Machine-learning estimates, not calculations

| Crystal | Functional | Remark | Ideal work of separation (W_sep) [J/m2] |
|---|---|---|---|
| C2/m NbAs2(001)/F-43m AlP(110) interface | surrogate r2SCAN+rVV10 | this method failed a lab check: work of separation | 1.8 |
| I4/mmm SrGa4(101)/P-3m1 SnS2(0001) interface | surrogate r2SCAN+rVV10 | this method failed a lab check: work of separation | 0.98 |
| P63mc AlN(11-20)/P21/c TaON(100) interface | surrogate r2SCAN+rVV10 | - | 3.4 |
| Fm-3m Pt(111)/Pm-3m TbMg(100) interface | surrogate r2SCAN+rVV10 | - | 4.74 |